All values below are estimates from a machine-learned model of what the named method would give, not calculations or measurements. Some random noise has been added.

Estimated r2SCAN puts the segregation energy for one Ti atom in an interstitial position at the buried interface of LaIr2-covered Si(110) (remark: an idealized interface) at -2.2 eV.
As for Al substituting for Si at the interface of Si3Ge(001) with an overlayer of amorphous HfO2 (remark: an idealized interface; a learned potential made the glass), the interface segregation energy (lowest-energy interface site minus semiconductor bulk site) with estimated r2SCAN comes out at -1.1 eV.
In the estimated r2SCAN description of the F_i defect at the boundary between Si(111) and a film of CoSi (FeSi type) (remark: an idealized interface), the best-site segregation energy (interface minus semiconductor interior) is -1.8 eV.
Here the segregation energy (best interface site versus semiconductor bulk, negative values favour pile-up) for a single Zr interstitial sitting between the amorphous ErLaO3 film and the Si(001) surface (remark: an idealized interface; a learned potential made the glass) is given by estimated r2SCAN as -5.35 eV.
The estimated r2SCAN number for the solute segregation energy (energy with the dopant at its preferred interface site less that with it in the semiconductor) of the RhGe/Si(001) heterointerface hosting the Cu interstitial (remark: an idealized interface) is -1.3 eV.
For a system consisting of Pd on SiGe(110) with Mg on a host lattice site at the interface (remark: an idealized interface), the estimated r2SCAN segregation energy (minimum dopant energy over interface sites minus its energy within the semiconductor) is -2.68 eV.
Using estimated r2SCAN, we find that the dopant segregation energy (best interface site relative to the semiconductor interior, negative if the interface is preferred) for As substituting for Si at the boundary between Si(001) and a film of Os (remark: an idealized interface) is -0.5 eV.
Checked the estimated r2SCAN dopant segregation energy for one Hf atom in an interstitial position where ScRh3 (relaxed from COD 2310176) meets Si(110) (remark: an idealized interface) and got -4.53 eV.
